# Approximate values from a learned model

* C13H9N3O2 [P2_1]: ML-r²SCAN+rVV10 elastic stiffness constant C66 6 GPa
* GdSn2Nb8SbO28 [P-1]: ML-DFT (r2SCAN) mean atomic volume 13 Å³/atom
* K9Bi2SbSe6S3 [P2_13]: ML-r²SCAN+rVV10 shifted to the HSE06 gap α at 589 nm (direct transitions only) 0 per μm
* Sc3RhN4 [Immm]: ML-DFT (r2SCAN) energy of the lowest plasmon mode 8 eV